Surrogate-model predictions

sapphire (alumina), lithium–zirconium defect pair (Li_Al–Zr_Al)
functional: ML-HSE06 hybrid DFT
binding energy (positive if they attract) (Li_Al(-1) + Zr_Al(+1) → Li_Al–Zr_Al(0)): 0.95 eV

monoclinic HfO2 (P21/c), P on Hf's site next to W on Hf's site
functional: surrogate HSE06 hybrid DFT
remark: shallow levels aren't counted
transition level above valence band (-3/-4): 5.45 eV

monoclinic ZrO2 (P21/c), C on Zr's site next to N on O's site
functional: ML-predicted HSE06 hybrid DFT
remark: shallow levels aren't counted
transition level above valence band (-3/-5): 5.18 eV

wurtzite GaN (P63mc), Al on Ga's site next to interstitial Cr
functional: estimated HSE06 hybrid DFT
binding energy (positive if they attract) (between neutral defects): 0.07 eV

c-silicon, carbon–sodium defect pair (C_i–Na_i)
functional: surrogate HSE06 hybrid DFT
binding energy (positive if they attract) (C_i(0) + Na_i(+1) → C_i–Na_i(+1)): 0.64 eV

alpha-quartz silica, magnesium–copper defect pair (Mg_Si–Cu_i)
functional: ML-HSE06 hybrid DFT
binding energy (positive if they attract) (Mg_Si(-2) + Cu_i(-1) → Mg_Si–Cu_i(-3)): -0.39 eV

InP (F-43m), Cu migration by the interstitial mechanism, zinc-blende, charge +2
functional: ML-estimated HSE06 hybrid DFT
migration barrier: 0.72 eV

strontium titanate (I4/mcm, no. 140), diffusion of oxygen-site nitrogen via oxygen vacancies, tetragonal, -1 charge state
functional: ML-r2SCAN meta-GGA
migration barrier: 2.26 eV

tantalum carbide (Fm-3m, no. 225), diffusion of carbon-site tin via carbon vacancies, rock-salt
functional: estimated r2SCAN meta-GGA
migration barrier: 5.11 eV

silicon carbide (P6_3mc, no. 186), rhenium diffusing interstitially, 4H, +3 charge state
functional: surrogate r2SCAN meta-GGA
migration barrier: 2.86 eV

cubic diamond (carbon), aluminum–iron defect pair (Al_C–Fe_C)
functional: ML-HSE06 hybrid DFT
binding energy (positive if they attract) (Fermi level at the conduction band's bottom): -1.36 eV

calcium fluoride (Fm-3m, no. 225), hafnium–cobalt defect pair (Hf_Ca–Co_i)
functional: ML-predicted HSE06 hybrid DFT
binding energy (positive if they attract) (Hf_Ca(+2) + Co_i(+2) → Hf_Ca–Co_i(+4)): -1.28 eV

zincite (zinc oxide), zirconium–carbon defect pair (Zr_Zn–C_i)
functional: estimated HSE06 hybrid DFT
remark: shallow levels aren't counted
transition level above valence band (+4/+3): 0.21 eV

zinc-blende GaAs (F-43m), Br on As's site next to interstitial Cu
functional: ML-estimated HSE06 hybrid DFT
binding energy (positive if they attract) (Br_As(0) + Cu_i(-1) → Br_As–Cu_i(-1)): 0.55 eV

zinc telluride (F-43m, no. 216), antimony diffusing interstitially, zinc-blende, +3 charge state
functional: ML-estimated r2SCAN meta-GGA
migration barrier: 1.15 eV

La2O3 (P-3m1), vanadium migration by the interstitial mechanism, hexagonal, charge +3
functional: ML-predicted r2SCAN meta-GGA
migration barrier: 1.57 eV

zinc-blende ZnS, tungsten–yttrium defect pair (W_Zn–Y_Zn)
functional: surrogate HSE06 hybrid DFT
binding energy (positive if they attract) (W_Zn(-2) + Y_Zn(+1) → W_Zn–Y_Zn(-1)): 1.04 eV

α-quartz GeO2 (P3121), interstitial Co next to interstitial N
functional: estimated HSE06 hybrid DFT
binding energy (positive if they attract) (Fermi level at mid-gap): 1.65 eV

hexagonal BN, Si atom occupying a B lattice site adjacent to a Zn atom occupying a B lattice site
functional: ML-predicted HSE06 hybrid DFT
binding energy (positive if they attract) (between neutral defects): 3.27 eV

wurtzite AlN (P63mc), C on Al's site next to interstitial Co
functional: ML-HSE06 hybrid DFT
binding energy (positive if they attract) (C_Al(+1) + Co_i(+1) → C_Al–Co_i(+2)): 0.74 eV

ZrSiO4 (I41/amd), Ta migration by the interstitial mechanism, zircon-type, charge +1
functional: ML-estimated r2SCAN meta-GGA
migration barrier: 0.66 eV

2H-tungsten disulfide, iron–tungsten defect pair (Fe_i–W_i)
functional: estimated HSE06 hybrid DFT
remark: shallow levels aren't counted
transition level above valence band (+1/0): 0.7 eV

SiGe (F-43m, no. 216), aluminum diffusing interstitially, ordered zinc-blende, +3 charge state
functional: ML-predicted r2SCAN meta-GGA
migration barrier: 0.85 eV

MgO (Fm-3m), Lu on Mg's site next to interstitial F
functional: ML-predicted HSE06 hybrid DFT
binding energy (positive if they attract) (between neutral defects): 6.09 eV